crystal, space group, method, mean electron mass [m_e]
RbFrFe2I8, P-3, ML-r²SCAN+U+rVV10, 13.8
Hf4Mg3Nb6W2O26, Ama2, ML-r²SCAN+rVV10, 4.0
PdRe2O8, P-3, ML-r2SCAN meta-GGA, 8.5
CsRb2TlBr4, P2/m, ML-r²SCAN+rVV10, 0.61
H24C18I2BrN3, P-1, ML-r²SCAN+rVV10, 7.2
RbLi2Sb, Pmmn, ML-r²SCAN+rVV10, 0.276
Cs2AgNpI6, P2/m, ML-r²SCAN+U, 8.7
Sr5Cu4P2S4O8, P21, ML-r2SCAN meta-GGA, 0.63